Learned estimates of DFT results for known or invented materials (not calculations).

melt-quenched amorphous Al<sub>27.7</sub>Zn<sub>10.4</sub>Ti<sub>3.3</sub>O<sub>58.6</sub> by ML-r2SCAN+rVV10 (remark: a learned potential made the glass) => formation energy per atom (E<sub>form</sub>) -2.90 eV per atom
Mo<sub>3</sub>Ni<sub>3</sub>Mg<sub>2</sub> [Pmmm, No. 47] by ML-r2SCAN => bare plasma frequency ω<sub>pl</sub> 4.05 eV
KAlS2 [P-4m2], (001) surface, from the bulk band edges by ML-r2SCAN => ionization potential 2.67 eV
Sr<sub>2</sub>CaV<sub>2</sub>O<sub>8</sub> [R-3m, No. 166] by ML-HSE06 => predicted electronic band gap 5.22 eV
CrGaF<sub>8</sub> [P-1, No. 2] by ML-HSE06+D3 => ΔH<sub>f</sub> -2.45 eV per atom
C10H8Cl2N2OSV [P-1] by ML-r2SCAN+rVV10 => electron effective mass m* 11.3 m₀
Ba<sub>2</sub>Nb<sub>2</sub>Ni<sub>4</sub>Pd<sub>3</sub> [C2/m, No. 12] by ML-r2SCAN => bulk elastic modulus 79 GPa
a-GaGeSi (atomic ratio Ga:Ge:Si = 62:26:12) by ML-r2SCAN+D3 (remark: a learned potential made the glass) => formation energy per atom (ΔE<sub>f</sub>) -0.38 eV per atom